compound & theory & remark & n-type Schottky barrier height [eV] \\
\hline
P6422 TaSi2(10-11) on Pnnm Bi2O2S(021) & ML-r²SCAN+rVV10 with HSE06 band edges & this method failed a lab check & -0.51 \\